Surrogate-model predictions

Formula, Method, Remark, Interface separation energy [J m⁻²]
tetragonal Pd4S(001) on cubic HfW2(100), estimated r²SCAN+rVV10, -, 5.6
TaN(11-20) [P-6m2] on cubic Cu3TaSe4(110), estimated r²SCAN+rVV10, this method failed a lab check: work of separation, 1.56
Cmcm NiB(110) on F-43m CuI(110), estimated r²SCAN+rVV10, this method failed a lab check: work of separation, 1.32
fcc Cu(100) on TiSi2(111) [Fddd], estimated r²SCAN+rVV10, -, 2.89
orthorhombic Ba2PdF6(100) on cubic TbNiSb(100), estimated r²SCAN+rVV10, -, 1.67
hexagonal Ru(10-10) on rhombohedral Sb2Te3(0001), estimated r²SCAN+rVV10, this method failed a lab check: work of separation, 2.06
rutile RuO2(110) on γ-AgI(110), estimated r²SCAN+rVV10, this method failed a lab check: work of separation, 0.76
rock-salt ThP(100) on B2 ErMg(100), estimated r²SCAN+rVV10, -, 1.9
rhombohedral Bi(0001) on trigonal TiS2(0001), estimated r²SCAN+rVV10, this method failed a lab check: work of separation, 0.46
1T'-MoTe2(001) on tetragonal PtS(100), estimated r²SCAN+rVV10, this method failed a lab check: work of separation, 1.08
scheelite CaWO4(112) on orthorhombic GeS(100), estimated r²SCAN+rVV10, -, 0.28
fcc Th(111) on α-Pt2Si(112), estimated r²SCAN+rVV10, -, 3.99
monoclinic CuAl(11-2) on cubic HfO2(110), estimated r²SCAN+rVV10, this method failed a lab check: work of separation, 1.53
β-Mo2N(001) on hexagonal PtSn(10-11), estimated r²SCAN+rVV10, -, 2.81
β-Mn-type Mo3Al2C(100) on cubic Ag2O(110), estimated r²SCAN+rVV10, this method failed a lab check: work of separation, 3.46
orthorhombic Ru4Si3(001) on cubic HfN(100), estimated r²SCAN+rVV10, -, 3.17
antifluorite Rh2P(100) on cubic Ir(111), estimated r²SCAN+rVV10, -, 4.91
β-ThCl4(101) on orthorhombic BaPdS2(110), estimated r²SCAN+rVV10, -, 0.3
trigonal GeO2(10-11) on cubic BeS(110), estimated r²SCAN+rVV10, -, 0.82
tetragonal W5Si3(100) on orthorhombic Pd2B(010), estimated r²SCAN+rVV10, -, 3.48
cubic OsSi(100) on tetragonal MnF2(100), estimated r²SCAN+rVV10, -, 1.16
trigonal CaMg2Bi2(10-11) on orthorhombic Sr3P4(010), estimated r²SCAN+rVV10, -, 0.6
P-3m1 SrMg2N2(0001) on Fm-3m LiI(111), estimated r²SCAN+rVV10, -, 0.61
Pnma Ca3SiO(001) on Pn-3m SiC2N4(110), estimated r²SCAN+rVV10, -, 1.26
orthorhombic OsAs2(010) on cubic ZnFe2O4(111), estimated r²SCAN+rVV10, -, 1.33
orthorhombic Rb2S3(110) on orthorhombic AgCu2PS4(010), estimated r²SCAN+rVV10, -, 0.45
fcc Pd(111) on cubic V3Sb(110), estimated r²SCAN+rVV10, -, 5.31
body-centered tetragonal In(101) on orthorhombic Cu2SnTe3(101), estimated r²SCAN+rVV10, -, 0.73
rhombohedral HgIn(10-14) on orthorhombic SrCO3(001), estimated r²SCAN+rVV10, this method failed a lab check: work of separation, 0.48
hexagonal NbB2(10-11) on cubic LaRh2(110), estimated r²SCAN+rVV10, -, 3.48
orthorhombic HfSi2(021) on orthorhombic Zr2Se(100), estimated r²SCAN+rVV10, -, 2.02
bcc Cr(110) on hexagonal LiPd(10-10), estimated r²SCAN+rVV10, -, 3.65